Estimated by a model fitted to DFT

monoclinic HfO2, Hf monovacancy and Al substituting for Hf on neighbouring sites / ML-predicted HSE06 / reaction energy gain for Al_Hf(-1) + v_Hf(-4) → Al_Hf–v_Hf(-5) -0.01 eV
SiGe, ordered as zinc blende (the real alloy is random), nearest-neighbor pair of interstitial Mn and interstitial Li / surrogate HSE06 (remark: shallow levels aren't counted) / transition level above valence band (+2/+1) 0.52 eV
4H-SiC, interstitial F next to interstitial N / estimated HSE06 (remark: shallow levels aren't counted) / location of ε(-1/-2) above the valence band edge 2.37 eV
zinc-blende GaAs, copper substituting for gallium next to a Ti_Ga substitution / ML-estimated HSE06 / association energy for Cu_Ga(-2) + Ti_Ga(0) → Cu_Ga–Ti_Ga(-2) 0.1 eV
cubic BAs, nearest-neighbor pair of a nitrogen interstitial and a boron vacancy / ML-predicted HSE06 / energy released by the reaction v_B(-1) + N_i(-1) → v_B–N_i(-2) 1.71 eV
zinc-blende InP, B_In-Cd_In pair / ML-HSE06 / binding energy for all-neutral constituents 0.04 eV
α-quartz SiO2 in P3221, 1NN complex of a single Hf atom replacing Si with Ba substituting for Si / ML-predicted HSE06 / binding energy (positive if they attract) (Ba_Si(0) + Hf_Si(0) → Ba_Si–Hf_Si(0)) 1.18 eV
HfZrO4 in Pc, Si on the Hf site beside a F_O substitution, an ordered alloy / ML-predicted HSE06 (remark: shallow levels aren't counted) / ε(-1/-3) above the valence band maximum 5.24 eV
wurtzite GaN in P63mc, As_Ga-Ti_Ga complex / ML-HSE06 / binding energy for As_Ga(+1) + Ti_Ga(+1) → As_Ga–Ti_Ga(+2) -0.14 eV
wurtzite AlN, Fe substituting for Al adjacent to a single Fe atom replacing Al / ML-estimated HSE06 / reaction energy gain for Fe_Al(0) + Fe_Al(+1) → Fe_Al–Fe_Al(+1) 0.12 eV
wurtzite beryllia in #186, interstitial vanadium diffusion, q = +5 / ML-r2SCAN / migration barrier 2.76 eV
diamond cubic Si, first-neighbour pair formed by Zn substituting for Si and one Fe atom in an interstitial position / ML-estimated HSE06 / complex binding energy for total charge -1 1.3 eV
diamond, one Ga atom in place of a host C atom in the first coordination shell of Si on the C sublattice / ML-predicted HSE06 / binding energy evaluated at mid-gap -2.75 eV
CuAu-I ordered InGaAs2 in P-4m2, nearest-neighbour configuration of the La-on-In substitution and Mn occupying one In site, an ordered alloy / ML-predicted HSE06 / binding energy when E_F lies at the conduction band's bottom 0.09 eV
zinc-blende GaSb, extra, interstitial potassium atom beside tellurium at an antimony site / ML-HSE06 / binding energy (positive if they attract) (Te_Sb(+1) + K_i(+1) → Te_Sb–K_i(+2)) -0.22 eV
wurtzite ZnO, Sn at a site normally held by Zn with a single Li interstitial as its nearest neighbour / surrogate HSE06 / energy lowering upon pairing, Sn_Zn(+2) + Li_i(+1) → Sn_Zn–Li_i(+3) -0.95 eV